Estimated by a model fitted to DFT

{"compound": "Hf0.5Zr0.5O2 in hafnia's polar orthorhombic form, with Hf and Zr in alternate (001) planes", "system": "complex of Ba in place of one Hf atom and a H_i interstitial", "method": "ML-estimated HSE06", "remark": "shallow levels aren't counted", "ε(-1/-3) − E_V [eV]": 4.04}
{"compound": "wurtzite BeO", "system": "N_i interstitial beside a phosphorus atom occupying an oxygen site", "method": "ML-predicted HSE06", "binding energy (positive if they attract) (P_O(-1) + N_i(-3) → P_O–N_i(-4)) [eV]": -0.58}
{"compound": "Al2O3", "space_group": "R-3c", "system": "S migration by the vacancy mechanism, corundum, on O's site, paired with a vacancy of O, charge -2", "method": "ML-estimated r2SCAN", "migration barrier [eV]": 5.25}
{"compound": "4H-SiC", "space_group": "P63mc", "system": "Ru substituting for Si next to Si in place of one C atom", "method": "estimated HSE06", "remark": "shallow levels aren't counted", "position of the 0/-1 level above the VBM [eV]": 2.4}
{"compound": "monoclinic HfO2", "space_group": "P21/c", "system": "complex of In substituting for Hf and substitutional Y on the Hf sublattice", "method": "estimated HSE06", "remark": "shallow levels aren't counted", "E(+1/0) − E_VBM [eV]": 0.28}
{"compound": "β-Si3N4", "system": "beryllium at a silicon site paired with carbon replacing a silicon atom", "method": "estimated HSE06", "association energy for Be_Si(0) + C_Si(+1) → Be_Si–C_Si(+1) [eV]": 1.35}
{"compound": "wurtzite AlN", "system": "nearest-neighbor pair of Se substituting for N and Li replacing an Al atom", "method": "ML-estimated HSE06", "remark": "shallow levels aren't counted", "+2/+1 thermodynamic level (from VBM) [eV]": 1.14}
{"compound": "CuAu-I ordered InGaAs2", "space_group": "P-4m2", "system": "B on the In sublattice as a nearest neighbour of the In_i defect, an ordered alloy", "method": "ML-predicted HSE06", "binding energy associated with B_In(0) + In_i(+3) → B_In–In_i(+3) [eV]": 0.58}
{"compound": "wurtzite ZnO", "system": "1NN complex of one N atom in an interstitial position with one C atom in place of a host O atom", "method": "estimated HSE06", "binding energy of the -1 complex [eV]": 0.92}
{"compound": "zinc-blende ZnTe", "system": "interstitially diffusing Be [0]", "method": "ML-predicted r2SCAN", "migration enthalpy [eV]": 0.64}
{"compound": "diamond", "system": "Bi_C-N_i complex", "method": "estimated HSE06", "remark": "shallow levels aren't counted", "+2/+1 ionization level above the VBM [eV]": 0.57}
{"compound": "wurtzite GaN", "system": "Ca_Ga substitutional defect and Cu substituting for Ga on neighbouring sites", "method": "estimated HSE06", "association energy for Ca_Ga(-1) + Cu_Ga(-2) → Ca_Ga–Cu_Ga(-3) [eV]": -0.83}
{"compound": "crystalline InGaZnO4, with Ga and Zn ordered in rows", "system": "beryllium in place of one gallium atom paired with a vacancy on the indium site", "method": "estimated HSE06", "defect-pair binding energy for Be_Ga(-1) + v_In(-2) → Be_Ga–v_In(-3) [eV]": -0.25}
{"compound": "zinc-blende InP", "space_group": "F-43m", "system": "nearest-neighbor pair of S replacing a P atom and As in place of one In atom", "method": "surrogate HSE06", "equilibrium binding energy at the valence band's top [eV]": -0.82}
{"compound": "zinc-blende GaAs", "system": "complex of Se replacing an As atom and Sn substituting for Ga", "method": "surrogate HSE06", "binding energy (Fermi level at mid-gap) [eV]": -0.48}
{"compound": "NiSi2", "space_group": "Fm-3m", "system": "As(Ni) diffusing via V(Ni), fluorite-type", "method": "ML-estimated r2SCAN", "activation energy for migration [eV]": 2.98}